Compound; Space group; Case; Functional; Remark; Result
Co4LaBa2; R-3m; -; ML-r2SCAN+rVV10; -; formation energy per atom 0.1 eV/atom
Ge2B6C3Se3S4; R32; (10-10) surface; ML-r2SCAN; -; ionization potential (IP) 5.5 eV
Sc2TiCo2; C2/c; -; ML-r2SCAN; -; plasma frequency ωp 2.4 eV
InGaAs (In content 93.75%)/AlAs heterostructure on InAs(001); -; -; ML-HSE06 with spin–orbit coupling; this method failed a lab check; conduction band discontinuity ΔEc (positive if higher in the second layer) 0.8 eV
Zr(0001) on Al2O3(11−20) (corundum structure); -; -; ML-r2SCAN+rVV10; this method failed a lab check; ideal work of separation (W_sep) 2.4 J/m^2
IrBaAs; P213; neutral V_Ba center, Ba-rich conditions; ML-r2SCAN; -; defect formation energy 3.4 eV
GaAsSb (Sb content 50%)/CdSTe (Te content 25%) heterostructure on InP0.9375Sb0.0625(110); -; -; ML-HSE06 with spin–orbit coupling; this method failed a lab check; conduction band discontinuity ΔEc (positive if higher in the second layer) -0.3 eV
HfC on GaN(10-10); -; -; ML-r2SCAN with HSE06 band edges; this method failed a lab check; φBn 0.7 eV
monolayer SnS2 on NbSe2; -; -; ML-r2SCAN+rVV10; -; unrelaxed interfacial cleavage energy 0.2 J/m^2
Cs2UIBr5; I4mm; at 300 K; ML-r2SCAN+U+rVV10; -; isotopically pure lattice thermal conductivity 0.31 W/m-K
CrGaS3; Pmmn; -; ML-r2SCAN+rVV10; -; average LTC at 300 K excluding isotope scattering, from r2SCAN Boltzmann transport calculations 21 W/m-K
Rb5SIBr2; Immm; -; ML-r2SCAN+rVV10; -; effective mass of a hole (m*h) 2.5 m_0
HfGe2/SiGe(001) stack; -; -; ML-r2SCAN; -; areal energy density of the interface 1.0 J/m^2
Pnnm CaBr2(010) on P63/mmc MoSe2(0001); -; -; ML-r2SCAN+rVV10 with HSE06 band edges; -; valence band discontinuity ΔEv (positive if higher in the film) -2.5 eV
amorphous Ge19Te19Se62; -; -; ML-r2SCAN+rVV10; a learned potential made the glass; formation energy per atom -0.1 eV/atom
Bi2GeO5; P63/m; temperature: 300; ML-r2SCAN; -; average LTC at 300 K excluding isotope scattering, from r2SCAN Boltzmann transport calculations 1.2 W/m-K
Ba2TiS4; Pnma; Cl on S's site; ML-HSE06; further charges may be stable; (+/0) defect level above the top of the valence band 2.3 eV
Cd3ZnNa3Sb4; P63/mcm; -; ML-r2SCAN+rVV10; -; estimated energy band gap 0.0 eV
FeCr2TiO6; P1; (001) surface; ML-r2SCAN; -; γ_surf 1.3 J/m^2
In10Al3Li6Ge5; P3; (0001) surface; ML-r2SCAN; -; workfunction 3.8 eV
TcTeSeI4; I-4; -; ML-r2SCAN; -; ε∞ (r2SCAN) 7.1
Fe-Ni-B-Y glass (22 at.% Ni, 15 at.% B and 9 at.% Y, balance Fe); -; -; ML-r2SCAN; "a learned potential made the glass; the modulus is about 15% above a fully relaxed glass's"; E-modulus 124 GPa
Cu/Ga2AsP(110) stack; -; -; ML-r2SCAN; -; areal energy density of the interface 1.1 J/m^2
P21/m Nb2Se3(10-1) on Pbam Bi2Al4O9(010); -; -; ML-r2SCAN+rVV10; this method failed a lab check; separation work 0.3 J/m^2
SnTi7O16; P21/m; for T = 300 K; ML-r2SCAN; -; isotopically pure lattice thermal conductivity 4 W/m-K
Sc8NbZr3; R3m; -; ML-r2SCAN; -; shear modulus 38 GPa
AgCoSrGe; P4/nmm; -; ML-r2SCAN; -; estimated energy band gap 0.0 eV
MoSe2; R3m; Tm_Mo center, optimal growth conditions for forming the defect; ML-r2SCAN+rVV10 with HSE06 band edges; further charges may be stable; midgap formation energy 2.8 eV
Mn2Sr2OS2F2; I4/mmm; V_F migration, ion charge: -1, path: the easiest; ML-HSE06 on a learned potential's paths; -; migration energy barrier 0.5 eV
AgAlTeSe; I2_12_12_1, orthorhombic; dysprosium on the silver site; ML-r2SCAN+rVV10 with HSE06 band edges; "further charges may be stable; 4f levels left out"; (+/0) defect level above the top of the valence band 1.7 eV
C8H14MgN4O8; P21/c; (1 0 -2) surface, from the bulk band edges; ML-HSE06; -; ionization potential (IP) 7.0 eV
ZrBa3O5; C2/m; -; ML-r2SCAN; -; ε_inf 4.0